{"compound": "Si covered by Al0.6Sr0.4O1.3", "method": "ML-r2SCAN with hybrid band edges", "remark": "a learned potential made the glass; this method failed a lab check", "conduction band offset (CBO, Al0.6Sr0.4O1.3 relative to Si) [eV]": 1.62}
{"compound": "Sc3Mo/ZrO2 interface, with 2 interfacial O atoms per nm²", "method": "ML-r2SCAN", "remark": "a learned potential made the glass", "unrelaxed W_sep [J m-2]": 4.67}
{"compound": "amorphous zirconium hafnium lithium tantalum oxide (Zr0.32Hf0.31Li0.2Ta0.17O1.785)", "method": "ML-r2SCAN with HSE06's shift", "remark": "a learned potential made the glass; this method failed a lab check", "estimated optical gap E_opt from Tauc extrapolation [eV]": 5.03}
{"compound": "EuMgGa6Co6(111) slab", "space_group": "Fm-3m", "method": "ML-r2SCAN", "specific surface energy [J m-2]": 1.44}
{"compound": "tetragonal RuO2 (100) on cubic Bi4Si3O12 (110)", "method": "ML-r2SCAN+rVV10", "remark": "this method failed a lab check", "interfacial work of separation [J m-2]": 0.87}
{"compound": "P63/mmc GaS(0001) on Pmn21 Cu2CdSiS4(010)", "method": "ML-r2SCAN+rVV10 with HSE06 band edges", "ΔEv (GaS relative to Cu2CdSiS4) [eV]": -0.21}
{"compound": "Zr2CoAg(111) slab", "space_group": "Fddd", "method": "ML-r2SCAN", "work function Φ [eV]": 3.60}
{"compound": "C8H4F3N", "space_group": "P21/c", "system": "S on F's site", "method": "ML-HSE06", "remark": "further charges may be stable", "(0/-1) acceptor level above the valence band [eV]": 2.73}
{"compound": "RbBiSnO4(001) slab", "space_group": "P2_1/c", "method": "ML-r2SCAN", "ionization energy [eV]": 3.92}
{"compound": "MgCd3S4", "space_group": "I-42m", "system": "S_Cd", "method": "ML-HSE06", "remark": "further charges may be stable", "(+1/0) donor level above the valence band [eV]": 0.84}
{"compound": "Rb3Pt4(14-50) slab", "space_group": "R-3", "method": "ML-PBEsol", "work function Φ [eV]": 2.41}
{"compound": "Ba4Nb14O23", "space_group": "Cmmm", "system": "neutral V_Ba, Ba-rich growth conditions", "method": "ML-r2SCAN", "formation enthalpy [eV]": 4.12}